Estimates for ideal, clean interfaces

crystal, method, remark, result
P63/mmc NiAs(10-11) covered by R-3m HgIn(01-12), ML-predicted r²SCAN+rVV10, -, work of separation per unit area 1.74 J m-2
Fm-3m Ir(110) on P63/mmc Ti3AlC2(0001), ML-predicted r²SCAN+rVV10, -, work of separation per unit area 6.31 J m-2
P-3m1 Ta2C(0001) covered by I4/mmm WSi2(110), ML-predicted r²SCAN+rVV10, -, work of separation per unit area 5.15 J m-2
Fm-3m YH2(110) on P63/mmc Cd(10-10), ML-predicted r²SCAN+rVV10, -, work of separation per unit area 1.41 J m-2
C2/m SrBi2O4(100) covered by R3m GeTe(11-20), ML-predicted r²SCAN+rVV10, -, work of separation per unit area 0.34 J m-2
Pm-3m BaNbO3(100) covered by I41md TaP(001), ML-predicted r²SCAN+rVV10, -, work of separation per unit area 2.97 J m-2
I41md NbAs(103) on I-42d CuInS2(101), ML-predicted r²SCAN+rVV10, this method failed a lab check: work of separation, work of separation per unit area 0.84 J m-2
I4/mcm Co2B(101) covered by I41/amd Sn(100), ML-predicted r²SCAN+rVV10, -, work of separation per unit area 2.71 J m-2
R-3m NaErS2(10-14) covered by Pnma ZrPtGe(001), ML-predicted r²SCAN+rVV10, this method failed a lab check: work of separation, work of separation per unit area 1.14 J m-2
P4/nmm LaSF(101) covered by Fm-3m GeTe(100), ML-predicted r²SCAN+rVV10, -, work of separation per unit area 0.95 J m-2
F-43m BN(100) covered by P-4m2 AlGaAs2(001) [zincblende (100)], ML-predicted r²SCAN+rVV10, -, work of separation per unit area 1.34 J m-2
Ccce AuSn4(110) on P63/mmc AuSn(10-11), ML-predicted r²SCAN+rVV10, -, work of separation per unit area 1.2 J m-2
F-43m GaAs(110) on Fddd Sc2Te3(001), ML-predicted r²SCAN+rVV10, -, work of separation per unit area 1 J m-2
RuAl(110) deposited on rutile-structured GeO2(110), ML-predicted r²SCAN+rVV10, this method failed a lab check: a work of adhesion's change between two substrates, interface separation energy 1.65 J m-2
Cmmm Ta5B6(010) on P4/nmm SrHBr(001), ML-predicted r²SCAN+rVV10, this method failed a lab check: work of separation, work of separation per unit area 0.36 J m-2
Pm-3m VRh3(100) covered by R3m NiS(02-21), ML-predicted r²SCAN+rVV10, -, work of separation per unit area 3.37 J m-2